# Neural-network predictions (not first-principles results)

[ML-r2SCAN+rVV10] Os(0001) on LaAlO3(10−10) (rhombohedral perovskite structure) (remark: this method failed a lab check): work of separation = 1.12 J/m²